<!-- Br<sub>8</sub>O<sub>9</sub>Os<sub>4</sub> ML-estimated volume per atom: 21.3 Å³ -->